Approximate values from a learned model:

Pd2Zn3Rh in R-3m by ML-r2SCAN meta-GGA -> reflectivity at 450 nm 53 %
TlFe₃(SeO₄)₂(OH)₆ in R3̄m by ML-r²SCAN+U -> ab-plane effective electron mass 4 m0
TiNi₂Zn in P4/mmm by ML-r2SCAN meta-GGA -> CIE L* 76
C4H4CuIN2Se in P-1 by ML-r²SCAN+rVV10 -> elastic constant C66 7 GPa
FrTlCl₂ in R3̄m by ML-r²SCAN+rVV10 shifted to the HSE06 gap -> optical anisotropy Δn in the long-wavelength limit 0.012
Y₃Sc₃Ti₁₂Ni₄Rh₁₅ in C2/m by ML-r2SCAN meta-GGA -> ε″ (interband, 5 eV) 11
Zr₅Ga₆ in Cmmm by ML-r2SCAN meta-GGA -> electronic density of states at the Fermi level N(EF) 0.50 per eV per atom
K2BaIrO4 in I-4m2 by ML-r2SCAN meta-GGA -> estimated SOC-corrected band gap 0.8 eV
Ag₂BeSiSeS₃ in Cm by ML-r2SCAN meta-GGA -> negative ratio of transverse to axial strain 0.35
LuCoZn5 in P4/mmm by ML-r2SCAN meta-GGA -> Debye temperature from the mean lattice vibrational frequency 269 K
RhSbO₃ in R3̄, at a temperature of 300 K by ML-r²SCAN+rVV10 -> κ_lat (c axis) 5 W m⁻¹ K⁻¹
V2Ga9Fe19Ge4 in Pmmn by ML-r2SCAN meta-GGA -> ε″ (interband, 1 eV) 39
Ru₄Ir₆PtAs₆ in Im3̄m by ML-r2SCAN meta-GGA -> cohesion energy 5.4 eV/atom
Ba₇Zr(BO₃)₆ in R3̄ by ML-r2SCAN meta-GGA -> hole Fröhlich parameter αh 12
Sr₃Sc₃AlZnIr₂ in Fmmm by ML-r2SCAN meta-GGA -> K 45 GPa
KNa₅Si₂H₂Se₈ in P2 by ML-r2SCAN meta-GGA -> estimated smallest direct gap including spin–orbit coupling (SOC) 2.6 eV
Be₃Al₂Sn₆O₁₈ in P6/mcc, at a temperature of 300 K by ML-r2SCAN meta-GGA -> lattice thermal diffusivity 6 mm²/s
Mn₂TeO₆ in C2/m, at a temperature of 300 K by ML-r²SCAN+rVV10 -> percent of heat-carrying phonon scattering due to four-phonon processes 3.5
BaBi₂F₁₁ in Ibam by ML-r2SCAN meta-GGA -> plasma frequency along the direction where it is lowest 0.3 eV
Ni₂BeSi₂ in P3m1 by ML-r2SCAN meta-GGA -> Debye temperature 649 K
CaAl₃Ga₂Cu₂Rh₂ in P1̄ by ML-r2SCAN meta-GGA -> density of states at the Fermi energy 0.34 per eV per atom
GaVO₄ (gallium vanadate) in Pnc2 by ML-r²SCAN+U -> largest site-resolved magnetic moment 0.9 μ_B
Ba₂PdBi₃ in Pmm2 by ML-r²SCAN+rVV10 -> energy of the lowest-lying plasmon 10 eV
BaSe (100) grown on GaSb (110), coincidence cell 3 by ML-r²SCAN+rVV10 with HSE06 band edges -> conduction band offset (BaSe relative to GaSb) 0.5 eV